Machine-learning estimates, not calculations

4H-carborundum [P6$_3$mc, No. 186], B–Te defect pair (BSi–TeSi)
functional: surrogate HSE06
pairing energy (positive = bound) for B$_{Si}$[−] + Te$_{Si}$[2+] ⇌ (B$_{Si}$-Te$_{Si}$)[+]: 1.1 eV

monoclinic hafnium dioxide [P2$_1$/c, No. 14], F–Nb defect pair (FO–NbHf)
functional: surrogate HSE06
pairing energy (positive = bound) for F$_{O}$[+] + Nb$_{Hf}$[−] ⇌ (F$_{O}$-Nb$_{Hf}$)[0]: 0.44 eV

alpha-aluminium oxide, Hf replacing Al neighboring an interstitial vanadium atom
functional: ML-estimated HSE06
pairing energy (positive = bound) for neutral pair from neutral constituents: 1.81 eV

beta-gallia, C–Na defect pair (CO–NaGa)
functional: ML-predicted HSE06
pairing energy (positive = bound) for neutral pair from neutral constituents: 4.16 eV

wurtzite GaN [P63mc], In on Ga's site next to a vacancy of N
functional: ML-HSE06
pairing energy (positive = bound) for In$_{Ga}$[0] + v$_{N}$[+] ⇌ (In$_{Ga}$-v$_{N}$)[+]: 0.57 eV